Estimates, from a fitted model

# ML-estimated melting point [kelvins]; ML-estimated volume per atom [Å³]; ML-estimated bulk modulus [GPa]
OsCu$_4$ | 1318 12.26 182
LuNi2P2 | 1871 13.56 151
Mg2Pd | 1085 18.45 67
Zn$_2$O | 1158 14.00 79
WBr4O | 516 27.3 15.8